Al(Ga) alloy at 400 K by ML-r²SCAN -> segregation free energy at grain boundaries (ΔF_seg) -0.24 eV
Al(Re) alloy at 800 K by ML-r²SCAN -> segregation free energy at grain boundaries (ΔF_seg) -0.29 eV
Ag(In) alloy at 650 K by ML-r²SCAN -> segregation free energy at grain boundaries (ΔF_seg) -0.12 eV
Li in W at 600 K by ML-r²SCAN -> segregation free energy at grain boundaries (ΔF_seg) -0.83 eV
Rh(Ta) alloy at 750 K by ML-r²SCAN -> segregation free energy at grain boundaries (ΔF_seg) -0.18 eV
Mg in Al at 600 K by ML-r²SCAN -> segregation free energy at grain boundaries (ΔF_seg) -0.32 eV
Ag(Se) alloy at 750 K by ML-r²SCAN -> segregation free energy at grain boundaries (ΔF_seg) -0.31 eV
Ru in Rh at 500 K by ML-r²SCAN -> segregation free energy at grain boundaries (ΔF_seg) -0.10 eV
Mo(Ir) alloy at 750 K by ML-r²SCAN -> segregation free energy at grain boundaries (ΔF_seg) -1.25 eV
Pd(Ca) alloy at 600 K by ML-r²SCAN -> segregation free energy at grain boundaries (ΔF_seg) -0.56 eV
In in Pd at 800 K by ML-r²SCAN -> segregation free energy at grain boundaries (ΔF_seg) -0.09 eV
Be in Au at 600 K by ML-r²SCAN -> segregation free energy at grain boundaries (ΔF_seg) -0.52 eV
Au(B) alloy at 550 K by ML-r²SCAN -> segregation free energy at grain boundaries (ΔF_seg) -0.25 eV
Al(Sc) alloy at 500 K by ML-r²SCAN -> segregation free energy at grain boundaries (ΔF_seg) -0.38 eV
Li in Cu at 900 K by ML-r²SCAN -> segregation free energy at grain boundaries (ΔF_seg) -0.23 eV
Al(La) alloy at 650 K by ML-r²SCAN -> segregation free energy at grain boundaries (ΔF_seg) -1.80 eV
N in Al at 800 K by ML-r²SCAN -> segregation free energy at grain boundaries (ΔF_seg) -0.32 eV
P in Al at 400 K by ML-r²SCAN -> segregation free energy at grain boundaries (ΔF_seg) -0.63 eV
Ru(Sc) alloy at 750 K by ML-r²SCAN -> segregation free energy at grain boundaries (ΔF_seg) -0.55 eV
Ag(I) alloy at 800 K by ML-r²SCAN -> segregation free energy at grain boundaries (ΔF_seg) -0.60 eV
Rh(B) alloy at 800 K by ML-r²SCAN -> segregation free energy at grain boundaries (ΔF_seg) -1.14 eV
Ru(P) alloy at 750 K by ML-r²SCAN -> segregation free energy at grain boundaries (ΔF_seg) -1.40 eV
Mg solute in hcp Co at 850 K by ML-r²SCAN -> segregation free energy at grain boundaries (ΔF_seg) -0.45 eV
Ti(Zr) alloy at 800 K by ML-r²SCAN -> segregation free energy at grain boundaries (ΔF_seg) -0.16 eV